Task: estimate the ML-r2SCAN+rVV10 result for the NaMgAs (101)/ZnSnF6 (01-12) interface (remark: this method failed a lab check).
Answer: work of separation (WoS) 0.9 J/m^2

Task: estimate the ML-r2SCAN+rVV10 result for TiC (100)/1L Bi2Te3.
Answer: rigid work of separation 0.4 J/m^2

Q: What does ML-hybrid DFT (HSE06) give for a native O interstitial in AgAl(SeO3)2 [Pna21] (remark: further charges may be stable)?
A: The (0/+1) level relative to the valence band maximum is 0.7 eV.

Task: estimate the ML-DFT (r2SCAN) result for EuLaI5 [Cmcm].
Answer: r2SCAN high-frequency relative permittivity 4.8

Task: estimate the ML-r2SCAN+rVV10 result for the ordered Rb2.5Li0.5Sb (20-23) surface [P63/mmc].
Answer: surface energy γ 0.3 J/m^2

Task: estimate the ML-hybrid DFT (HSE06) result for Cl on the S site in tin sulfide (SnS2) [P-3m1] (remark: further charges may be stable).
Answer: (0/+1) level relative to the valence band maximum 2.2 eV

Task: estimate the ML-r2SCAN with HSE06 band edges result for a Zr3Si2 contact on 6H-SiC (0001) (remark: this method failed a lab check).
Answer: Ec − EF at the interface 0.7 eV

Task: estimate the ML-DFT (r2SCAN) result for amorphous Co66Si12Zr12B10 (remark: a learned potential made the glass).
Answer: formation energy E_f -0.1 eV/atom

Task: estimate the ML-DFT (r2SCAN) result for the (011) facet of lutetium chromium boride (LuCrB4) [Pbam].
Answer: electron work function 4.1 eV

Task: estimate the ML-r2SCAN+U result for MnTa3O9 [Cc] (remark: without LO-TO splitting).
Answer: highest Γ-point phonon frequency 951 1/cm

Q: What does ML-r2SCAN+rVV10 give for melt-quenched amorphous W0.42Al0.29B0.2P0.09O2.22 (remark: a learned potential made the glass)?
A: The mass density ρm is 4.1 g/cc.

Q: What does ML-DFT (r2SCAN) give for Li2SiS3 [Cmc21]?
A: The me* is 0.9 m₀.

Task: estimate the ML-DFT (r2SCAN) result for a dilute Ag solute in Nb.
Answer: enthalpy of solution from the pure element 0.7 eV

Task: estimate the ML-r2SCAN+U result for BaCuCr2O8 [P-1].
Answer: estimated bandgap energy 1.8 eV

Q: What does ML-r2SCAN with HSE06 band edges give for N on O's site in Ca3(PO4)2 [R-3m] (in the growth that favours it most) (remark: further charges may be stable)?
A: The formation energy ΔEf with the Fermi level at the center of the bandgap is 1.2 eV.

Q: What does ML-hybrid DFT (HSE06) give for the (0001) surface of K15Y5Np6Sn4S30 [R3m] (from the bulk band edges)?
A: The E_vac − E_VBM is 2.6 eV.

Q: What does ML-r2SCAN+rVV10 with HSE06 band edges give for MoSe2 (0001) with a K2Se (111) overlayer, fit 2?
A: The valence band offset of the film with respect to the substrate is 0.6 eV.

Q: What does ML-DFT (r2SCAN) give for crystalline W3ZrN4 in contact with ZrO2 (remark: a learned potential made the glass)?
A: The unrelaxed work of adhesion is 1.6 J/m^2.

Task: estimate the ML-DFT (r2SCAN) result for barium yttrium sulfide (Ba2Y2S5) [C2/m].
Answer: estimated bandgap energy 2.2 eV

Q: What does ML-r2SCAN+U give for Na4LiVCl8 [Cmmm]?
A: The E_f is -1.9 eV/atom.

Task: estimate the ML model of a learned potential result for amorphous As31Se45Te24.
Answer: ρ_mass 4.7 g/cc

Q: What does ML-DFT (r2SCAN) give for intermetallic MgTlCd17 [P-3] (remark: without LO-TO splitting)?
A: The highest Γ-point phonon frequency is 171 1/cm.

Task: estimate the ML-HSEsol result for Ga3AsN3H3 [Cmc21].
Answer: total (electronic + ionic) dielectric constant 8

Task: estimate the ML-DFT (r2SCAN) result for SrP2ThO8 [P21/c].
Answer: G 43 GPa

Task: estimate the ML-DFT (r2SCAN) result for a neutral O vacancy in Ca2AlCeO5 [Ima2] (O-rich).
Answer: formation energy 6.4 eV

Q: What does ML-DFT (r2SCAN) give for La3VNi2RhAu4 [F-43m]?
A: The unscreened plasma frequency is 2.4 eV.

Q: What does ML-HSE06 on a learned potential's paths give for Sn migration by the interstitial mechanism in RbAuSnSe3 [C2/m] (charge: 1, path: the easiest)?
A: The Em is 0.5 eV.

Q: What does ML-DFT (r2SCAN) give for lithium rhodium cobalt arsenide (Li7Rh4Co4As8) [Pmm2]?
A: The estimated bandgap energy is 0.0 eV.

Q: What does ML-DFT (r2SCAN) give for melt-quenched amorphous Hf0.48La0.27B0.25O1.74 (remark: a learned potential made the glass)?
A: The DC dielectric constant is 17.

Task: estimate the ML-HSE06 + SOC result for ZnSe/In0.125Al0.5625Ga0.3125As0.5P0.5, (110) orientation, at the in-plane lattice constant of Al0.9375Ga0.0625P0.75Sb0.25 (remark: this method failed a lab check).
Answer: valence band offset of the first layer with respect to the second layer -0.5 eV

Q: What does ML-r2SCAN+rVV10 with HSE06 band edges give for Ru (0001) on matlockite-type LaOBr (001)?
A: The Ec − EF at the interface is 1.5 eV.

Task: estimate the ML-r2SCAN+rVV10 result for C20H26CdN4O12S2 [P-1].
Answer: me* 9 m₀